Estimated by a model fitted to DFT

CaF2 in Fm-3m, Sn interstitial, q = +4, fluorite-type; surrogate HSE06; kinetic barrier to long-range diffusion: 2.64 eV
ZrN, Sn_N–V_N pair, rock-salt; ML-estimated r2SCAN; migration barrier: 4.08 eV